Estimates from a network trained on simulations for known or invented materials

amorphous Sn45Si36Ga12Co7 oxide by ML-r²SCAN+rVV10 (remark: a learned potential made the glass) → formation energy per atom (E_form) -2.18 eV/atom
melt-quenched amorphous Al2O3-In2O3-SnO2 (39.1 mol% In2O3 and 18.2 mol% SnO2, balance Al2O3) by ML-r²SCAN+rVV10 (remark: a learned potential made the glass) → formation energy per atom (E_form) -2.43 eV/atom
a-Mg41W59 by ML-r2SCAN (remark: a learned potential made the glass) → formation energy per atom (E_form) 0.44 eV/atom
amorphous Al90Fe10 oxide by ML-r²SCAN+rVV10 (remark: a learned potential made the glass) → formation energy per atom (E_form) -3.12 eV/atom
melt-quenched amorphous SiO2-ZnO (44 mol% ZnO, balance SiO2) by ML-r²SCAN+rVV10 (remark: a learned potential made the glass) → formation energy per atom (E_form) -2.47 eV/atom
melt-quenched amorphous ZrO2-ZnO (30 mol% ZnO, balance ZrO2) by ML-r²SCAN+rVV10 (remark: a learned potential made the glass) → formation energy per atom (E_form) -3.20 eV/atom
a-Cu68La32 by ML-r2SCAN (remark: a learned potential made the glass) → formation energy per atom (E_form) -0.12 eV/atom
amorphous La51H49 at 2.145 g/cm³ by ML-r²SCAN+rVV10 (remark: a learned potential made the glass) → formation energy per atom (E_form) -0.50 eV/atom
amorphous Zr53Y30Si17 oxide by ML-r²SCAN+rVV10 (remark: a learned potential made the glass) → formation energy per atom (E_form) -3.62 eV/atom
melt-quenched amorphous TiO2-ZrO2-Bi2O3 (33.7 mol% ZrO2 and 5.3 mol% Bi2O3, balance TiO2) by ML-r²SCAN+rVV10 (remark: a learned potential made the glass) → formation energy per atom (E_form) -3.27 eV/atom
amorphous Mg71Mo16Si8Pt5 by ML-r2SCAN (remark: a learned potential made the glass) → formation energy per atom (E_form) 0.06 eV/atom
melt-quenched amorphous ZnO-SnO2-MgO (18 mol% SnO2 and 10 mol% MgO, balance ZnO) by ML-r²SCAN+rVV10 (remark: a learned potential made the glass) → formation energy per atom (E_form) -1.73 eV/atom
amorphous Ge19S5Te76 by ML-r²SCAN+rVV10 (remark: a learned potential made the glass) → formation energy per atom (E_form) 0.06 eV/atom
amorphous Al80Ca20 oxide by ML-r²SCAN+rVV10 (remark: a learned potential made the glass) → formation energy per atom (E_form) -3.27 eV/atom
amorphous Ge30As8Se62 by ML-r²SCAN+rVV10 (remark: a learned potential made the glass) → formation energy per atom (E_form) -0.16 eV/atom
amorphous Hf44Zr21Ta18Si17 oxide by ML-r²SCAN+rVV10 (remark: a learned potential made the glass) → formation energy per atom (E_form) -3.43 eV/atom